Formula, Space group, Theory, Result
C4H10ZnN2O5, P-1, ML-r²SCAN+rVV10 shifted to the HSE06 gap, efficiency of an ideal solar cell 0.5 μm thick by direct absorption 0.0 %
Hf3Ge, P4/nmm, ML-r²SCAN+rVV10, density 12.6 g/cm³
Y2(SiN2)3, R-3c, ML-r²SCAN, mean phonon frequency 494 cm-1
CaZnNi6S8, Fmm2, ML-r²SCAN+rVV10, predicted gap slope with log volume 2.26 eV